Calculated results with some random noise added

Q: What does approximate HSE06 give for N on O's site next to N on O's site in alpha-quartz SiO2 (space group P3221)?
A: The binding energy (positive if they attract) (N_O(-1) + N_O(-1) → N_O–N_O(-2)) is -1.12 eV.

Q: What does approximate HSE06 give for F on O's site next to F on O's site in sinoite (Si2N2O)?
A: The binding energy of the pair in charge state 0 is 0.89 eV.

Task: estimate the approximate HSE06 result for Al on Zn's site next to Cl on O's site in wurtzite ZnO.
Answer: binding energy (Fermi level at mid-gap) -0.58 eV

Q: What does approximate HSE06 give for a barium atom occupying a hafnium site paired with scandium at a hafnium site in monoclinic HfO2 (remark: the host may rearrange around Ba_Hf–Sc_Hf(0); the host may rearrange around Ba_Hf(0))?
A: The binding energy of the neutral pair is 1.34 eV.